Estimates, from a fitted model

For each compound: ML-estimated total thermal conductivity [W/(m K)]; ML-estimated volume per atom [Å³]; ML-estimated highest zone-center phonon frequency [cm⁻¹]
Nd2HfZrO7, 1.7, 13.80, 784
Rh5PB2, 13, 11.60, 645
iron nitride FeN3, 13, 11.41, 1724
CuLaOSi, 8, 17.32, 465
Cu3NbS2.64Se1.36, 2.9, 20.9, 421
GdSBrO4, 2.2, 16.76, 1199
GaP0.84Sb0.16, 17, 21.5, 374
Hf0.92Te0.06Se0.94, 2.7, 20.0, 223
calcium strontium fluoride Ca0.35Sr0.65F2, 3.7, 15.21, 361
praseodymium gadolinium niobium oxide Pr3Gd3Nb4O19, 2.0, 13.41, 814
cesium yttrium lutetium fluoride Cs2YLuF8, 1.6, 18.51, 475
Re3Te4Br, 1.3, 27.1, 256
ScYbSi2O7, 4.9, 12.03, 1083
Cs2BaSr2Sn2As4, 0.66, 34.5, 207
calcium thulium oxide CaTm2O4, 2.3, 13.55, 646
CsMgBrF6, 1.0, 17.55, 609
sodium gadolinium telluride NaGdTe2, 1.4, 32.0, 159
PrSi2HO6, 2.0, 11.84, 1843
SrFBaBiS3, 0.78, 25.3, 346
HgLiMg intermetallic, 59, 19.17, 295
MnAs4O11, 4.5, 12.85, 965
Sb3Cd3As2Mn2, 1.4, 24.5, 220
KFeP2O8, 3.3, 13.42, 1184
Li4AlGe6HO16, 3.1, 11.84, 1254